Surrogate-model predictions for known or invented materials:

With ML-r2SCAN meta-GGA, we obtain for a-Te₄₃Se₅₇ (remark: a learned potential made the glass) a static dielectric constant of 22.0. Calculations on amorphous Zr44Co34Hf22 oxide with ML-r2SCAN meta-GGA (remark: a learned potential made the glass) yield a static dielectric constant of 20.2. Calculations on amorphous Fe78Hf16Ti6 oxide with ML-r2SCAN meta-GGA (remark: a learned potential made the glass) yield a static dielectric constant of 17.1. Calculations on amorphous Ti57P43 oxide with ML-r2SCAN meta-GGA (remark: a learned potential made the glass) yield a static dielectric constant of 13.8. With ML-r2SCAN meta-GGA, we obtain for amorphous Nb86N14 at 2.238 g/cm³ (remark: a learned potential made the glass) a static dielectric constant of 17.4. Calculations on amorphous La88Al12 oxynitride with 24% N with ML-r2SCAN meta-GGA (remark: a learned potential made the glass) yield a static dielectric constant of 27.0. Calculations on amorphous Hf54B46 oxide with ML-r2SCAN meta-GGA (remark: a learned potential made the glass) yield a static dielectric constant of 11.7. Calculations on amorphous Sb50In36Ti14 oxide with ML-r2SCAN meta-GGA (remark: a learned potential made the glass) yield a static dielectric constant of 16.2. With ML-r2SCAN meta-GGA, we obtain for amorphous Ca63Cr37 oxide (remark: a learned potential made the glass) a static dielectric constant of 12.9. With ML-r2SCAN meta-GGA, we obtain for amorphous S77Si23 oxide (remark: a learned potential made the glass) a static dielectric constant of 5.27. With ML-r2SCAN meta-GGA, we obtain for a-Sn₁₆As₁₂Se₆₂Ga₁₀ (remark: a learned potential made the glass) a static dielectric constant of 15.6. Calculations on amorphous 80.2Ta₂O₅–12.6SiO₂–7.2HfO₂ (mol%) with ML-r2SCAN meta-GGA (remark: a learned potential made the glass) yield a static dielectric constant of 17.2. With ML-r2SCAN meta-GGA, we obtain for a-Y₈₅H₉B₆ (mass density 2.337 g cm⁻³) (remark: a learned potential made the glass) a static dielectric constant of 16.1. With ML-r2SCAN meta-GGA, we obtain for a-Si₀.₅₆Al₀.₁₇Ga₀.₁₆Zr₀.₁₁O₀.₉₅₆N₀.₅₈₆ (remark: a learned potential made the glass) a static dielectric constant of 9.0. With ML-r2SCAN meta-GGA, we obtain for amorphous Hf68Mo32 oxynitride with 64% N (remark: a learned potential made the glass) a static dielectric constant of 26.1. Calculations on a-Si₀.₈₈Mg₀.₁₂O₀.₅₂₉N₀.₉₀₁ with ML-r2SCAN meta-GGA (remark: a learned potential made the glass) yield a static dielectric constant of 7.7.